| crystal | symmetry | system | theory | remark | result |
|---|---|---|---|---|---|
| NiAl (110) contact to 1L-PbI2 | - | - | ML-r²SCAN+rVV10 | - | rigid work of separation 0.2 J/m² |
| glassy Sn0.5In0.5O1.75 | - | - | ML-r²SCAN+rVV10 | a learned potential made the glass | ΔEf -1.8 eV atom⁻¹ |
| Ba15CdPt8O24 | Pm | vacancy on the O sublattice | ML-DD-RSH-CAM | further charges may be stable | E(0/+) - E_VBM 1.2 eV |
| Be5H2Se2S2 | P21/c | - | ML-GW (G0W0@r²SCAN) | - | predicted bandgap energy 5.3 eV |
| Ti2V5SnP4C2 | P-3m1 | - | ML-r²SCAN, quasi-harmonic to first order | - | direction-averaged linear expansion coefficient αL(300 K) computed with the r2SCAN functional 9 ppm/°C |
| Ru (0001) contact to 1L-α-In2Se3 (tetrahedral In down) | - | - | ML-r²SCAN+rVV10 | - | rigid work of separation 2.2 J/m² |
| Cd5Sb2I4 | C222 | (010) slab | ML-r²SCAN+rVV10 | - | IP 5.5 eV |
| CaSnO3/CaHfO3 interface, (001) orientation, at the in-plane lattice constant of GdScO3 | - | - | an ML model of a dielectric-dependent hybrid + spin-orbit coupling | this method failed a lab check | barrier height for holes going from CaSnO3 to CaHfO3 -0.4 eV |
| InPaGe2O8 | I-4m2 | neutral vacancy on the O sublattice, at the O-rich extreme | ML-DFT-r2SCAN | - | formation enthalpy 3.5 eV |
| VNi3/SiGe (110) | - | - | ML-r²SCAN with HSE06 band edges | this method failed a lab check | Schottky barrier Φn 0.7 eV |
| glassy SiO2/Al2O3-doped ZnO (12.2 mol% SiO2 and 2 mol% Al2O3) | - | - | ML-r²SCAN+rVV10 | a learned potential made the glass | mass density (ρ) 4.9 g/cm^3 |
| HfMgGa3N5 | I-42m | - | ML-DFT-r2SCAN | - | r2SCAN electronic dielectric constant 5.5 |
| a-SiO2/(Ba,Pm)Ox/a-HfO2 (Ba:Pm = 75:25 in the interlayer) | - | - | ML-DFT-r2SCAN | a learned potential made the glass; this method failed a lab check; the HfO2 is largely crystalline | ΔVT -1.19 V |
| TaVIr2Fe2Ge2 | P-4m2 | - | ML-DFT-r2SCAN | - | plasma frequency 1.9 eV |
| ZnMgSe (18.75% Zn)/In0.875Al0.125As0.375P0.625 interface, (001) orientation, at the in-plane lattice constant of GaAs | - | - | ML-HSE06 + spin-orbit coupling | this method failed a lab check | barrier height for electrons going from Zn0.1875Mg0.8125Se to In0.875Al0.125As0.375P0.625 -0.5 eV |
| Y6Co13NiSn10 | P-3m1 | - | ML-DFT-r2SCAN | - | predicted bandgap energy 0.0 eV |